Estimates from a network trained on simulations for known or invented materials (not first-principles results):

Calculations on orthorhombic HfMg2Ru5P2 (Cmmm) with ML-r2SCAN yield a minimum plasma energy ħω_p of 2.74 eV.

Calculations on monoclinic Nb7Zn3Co4B3C3 (Pm) with ML-r2SCAN yield a minimum plasma energy ħω_p of 1.33 eV.

With ML-r2SCAN, we obtain for rhombohedral Y3NbNi8 (R3m) a minimum plasma energy ħω_p of 2.17 eV.

With ML-r2SCAN, we obtain for Zr2FeIr2CoAl2 (P-4m2) a minimum plasma energy ħω_p of 2.42 eV.

With ML-r2SCAN, we obtain for orthorhombic Y8Au2Ge (Pmmn) a minimum plasma energy ħω_p of 1.24 eV.

Calculations on Ca6Au5Ga (Immm) with ML-r2SCAN yield a minimum plasma energy ħω_p of 4.66 eV.

Calculations on La2ZnGa7 (P4mm) with ML-r2SCAN yield a minimum plasma energy ħω_p of 2.95 eV.

Calculations on SrZrSb (I4/mmm) with ML-r2SCAN yield a minimum plasma energy ħω_p of 1.11 eV.

With ML-r2SCAN, we obtain for tetragonal Tc3Ge2W6C3 (P4/mbm) a minimum plasma energy ħω_p of 2.81 eV.

Calculations on tetragonal YZr3Ni (P4mm) with ML-r2SCAN yield a minimum plasma energy ħω_p of 2.98 eV.

Calculations on hexagonal Ti16Co9Cu4Rh3 (P-6m2) with ML-r2SCAN yield a minimum plasma energy ħω_p of 1.74 eV.

With ML-r2SCAN, we obtain for Ba3DyIr2O9 (C2/c) a minimum plasma energy ħω_p of 0.46 eV.

With ML-r2SCAN+rVV10, we obtain for monoclinic Ca2YAg3Bi4 (C2/m) a minimum plasma energy ħω_p of 1.03 eV.

With ML-r2SCAN, we obtain for trigonal Mg2Ti7ZnGa8Rh10 (P3) a minimum plasma energy ħω_p of 1.25 eV.

Calculations on hexagonal Mg4RuB10 (P6/mmm) with ML-r2SCAN yield a minimum plasma energy ħω_p of 2.33 eV.

Calculations on monoclinic Fe3CoSn (P21/m) with ML-r2SCAN yield a minimum plasma energy ħω_p of 4.62 eV.

With ML-r2SCAN, we obtain for rhombohedral Ta3Nb3BiTe (R-3m) a minimum plasma energy ħω_p of 2.14 eV.

Calculations on hexagonal Y3Co3Zn2O (P-62m) with ML-r2SCAN yield a minimum plasma energy ħω_p of 1.54 eV.

Calculations on tetragonal YCoRhBe2 (I-4m2) with ML-r2SCAN yield a minimum plasma energy ħω_p of 3.17 eV.

With ML-r2SCAN, we obtain for orthorhombic Mg3Al2Ga5Ag5Pd (Pmc21) a minimum plasma energy ħω_p of 4.70 eV.

Calculations on rhombohedral Ba2Ag2Fe (R3) with ML-r2SCAN yield a minimum plasma energy ħω_p of 1.44 eV.

With ML-r2SCAN, we obtain for orthorhombic U3Ga2Ge3 (Cmmm) a minimum plasma energy ħω_p of 1.54 eV.

With ML-r2SCAN+rVV10, we obtain for monoclinic Ba6InN (C2/m) a minimum plasma energy ħω_p of 1.08 eV.

With ML-r2SCAN, we obtain for La2Ni5Sn2Pd3C2 (Pmmn) a minimum plasma energy ħω_p of 2.06 eV.

Calculations on Ba2TaSe2S4 (Amm2) with ML-r2SCAN yield a minimum plasma energy ħω_p of 0.32 eV.

With ML-r2SCAN, we obtain for orthorhombic Pd2GeSb (Pmma) a minimum plasma energy ħω_p of 5.40 eV.

Calculations on Zn5AuIn2 (Pbam) with ML-r2SCAN yield a minimum plasma energy ħω_p of 7.86 eV.

With ML-r2SCAN, we obtain for BaRh4Sn2 (P42/mnm) a minimum plasma energy ħω_p of 2.47 eV.

With ML-r2SCAN, we obtain for monoclinic Y3CaPt (Cm) a minimum plasma energy ħω_p of 1.12 eV.

Calculations on Li5Sn2Bi (P-3m1) with ML-r2SCAN+rVV10 yield a minimum plasma energy ħω_p of 2.14 eV.

Calculations on tetragonal CaScAuGa (P4mm) with ML-r2SCAN yield a minimum plasma energy ħω_p of 3.32 eV.

Calculations on orthorhombic Ta14NbAl (Cmmm) with ML-r2SCAN yield a minimum plasma energy ħω_p of 3.62 eV.